Predictions of a model fitted to DFT for materials that may not exist.

We ran ML-r²SCAN+rVV10 on Ta–Bi–O glass (23.5 at.% Ta, 7 at.% Bi and 69.4 at.% O) (remark: a learned potential made the glass) and found that its per-atom formation energy is -2.75 eV per atom.
We ran ML-r²SCAN with HSE06 band edges on Si(110) contacted by HfAl₃ (remark: this method failed a lab check) and found that its n-type barrier height is 0.40 eV.
We ran ML-r²SCAN+rVV10 on triclinic F₈O₄SSe₃ (space group P1̄) and found that its average linear thermal expansion coefficient at 300 K is 29.5 ppm/°C.
We ran ML-r2SCAN on triclinic AgAlF₆Na (space group P1̄) and found that its predicted E_g is 1.02 eV.
We ran ML-r2SCAN on rhombohedral Li₂NbO₆Pa (space group R3) and found that its predicted E_g is 3.69 eV.
When the Cr(100)/ML HfSe₂ contact is calculated with ML-r²SCAN+rVV10 with HSE06 band edges (remark: this method failed a lab check), the n-type barrier height is 0.33 eV.
We ran ML-r2SCAN on orthorhombic Ga₃LiP₂Se₂ (space group Fmm2) (remark: without LO-TO splitting) and found that its highest phonon wavenumber at q = 0 (without LO–TO splitting) is 427 1/cm.
When F on S's site in ZrS2 (space group P-3m1) is calculated with ML-r²SCAN+rVV10 with HSE06 band edges (remark: further charges may be stable), the E(+1/0) - E_VBM is 1.66 eV.